Estimates, from a fitted model

For each compound: ML-estimated Young's modulus [GPa]; ML-estimated formation enthalpy [eV/atom]; ML-estimated rigidity modulus [gigapascals]; ML-estimated Debye temperature [K]; ML-estimated linear thermal expansion coefficient [10⁻⁶/K]
EuV2: 59 0.09 24.1 203 11.0
Ta0.3Fe0.7: 277 -0.14 104 404 8.8
PtGaSn: 80 -0.54 28.2 213 12.3
Ti0.88Co0.12 (Im-3m, No. 229): 86 -0.09 32.6 332 10.4
ZrTaTiNbCrC5: 451 -0.73 188 674 7.9
Sr2TmSbO6: 193 -3.06 78 464 8.3
HfNiAs: 187 -0.88 70 309 11.0
I2O7: 58 -0.14 23.7 275 28.8